Compound & Theory & Remark & Valence band offset E$_v$(first layer) − E$_v$(second layer) [eV] \\
\hline
PbTiO$_3$/K$_{0.5}$Ag$_{0.5}$Ta$_{0.75}$Sb$_{0.25}$O$_3$ interface, coherently strained to (001)-oriented LaAl$_{0.75}$Sc$_{0.25}$O$_3$ & an ML model of a dielectric-dependent hybrid + spin-orbit coupling & this method failed a lab check & 1.15 \\
β-Al1.25Ga0.75O3/β-Al1.5Ga0.5O3 on β-Ga2O3(−201) & an ML model of a dielectric-dependent hybrid + spin-orbit coupling & this method failed a lab check & 0.08 \\
BaSnO$_3$/SrHfO$_3$ interface, coherently strained to (001)-oriented NaNbO$_3$ & an ML model of a dielectric-dependent hybrid + spin-orbit coupling & this method failed a lab check & -0.28 \\
AgNbO$_3$/LaScO$_3$ interface, coherently strained to (001)-oriented KTa$_{0.5}$Nb$_{0.5}$O$_3$ & an ML model of a dielectric-dependent hybrid + spin-orbit coupling & this method failed a lab check & 0.80 \\
β-AlIn$_x$Ga$_{1-x}$O$_3$ (x = 0.25)/β-Al$_{1.25}$In$_{0.5}$Ga$_{0.25}$O$_3$ interface, coherently strained to (010)-oriented β-Al$_{1.5}$Ga$_{0.5}$O$_3$ & an ML model of a dielectric-dependent hybrid + spin-orbit coupling & this method failed a lab check & 0.04 \\
KNbO$_3$/BaZrO$_3$ interface, coherently strained to (001)-oriented AgNbO$_3$ & an ML model of a dielectric-dependent hybrid + spin-orbit coupling & this method failed a lab check & 0.19 \\
β-Al$_{1.25}$In$_{0.5}$Ga$_{0.25}$O$_3$/β-Al$_x$In$_{1-x}$GaO$_3$ (x = 0.75) interface, coherently strained to ($\bar{2}$01)-oriented β-In$_{0.5}$Ga$_{1.5}$O$_3$ & an ML model of a dielectric-dependent hybrid + spin-orbit coupling & this method failed a lab check & -0.06 \\
SrTiO$_3$/KSbO$_3$ interface, coherently strained to (001)-oriented Ca$_{0.5}$Pb$_{0.5}$Sn$_{0.5}$Ti$_{0.5}$O$_3$ & an ML model of a dielectric-dependent hybrid + spin-orbit coupling & this method failed a lab check & 0.71 \\
BiScO$_3$/PbHfO$_3$ interface, coherently strained to (001)-oriented LaAl$_{0.25}$Sc$_{0.75}$O$_3$ & an ML model of a dielectric-dependent hybrid + spin-orbit coupling & this method failed a lab check & -0.02 \\
β-(Al$_x$Ga$_{1-x}$)$_2$O$_3$ (x = 0.75)/β-Al$_{1.25}$In$_{0.5}$Ga$_{0.25}$O$_3$ interface, coherently strained to (010)-oriented β-Ga$_2$O$_3$ & an ML model of a dielectric-dependent hybrid + spin-orbit coupling & this method failed a lab check & 0.03 \\
PbHf$_x$Ti$_{1-x}$O$_3$ (x = 0.75)/PbZr$_x$Sn$_{1-x}$O$_3$ (x = 0.5) interface, coherently strained to (001)-oriented SrHfO$_3$ & an ML model of a dielectric-dependent hybrid + spin-orbit coupling & this method failed a lab check & 0.18 \\
SrSn0.75Ti0.25O3/BaZrO3 on LaYO3(001) & an ML model of a dielectric-dependent hybrid + spin-orbit coupling & this method failed a lab check & 0.04 \\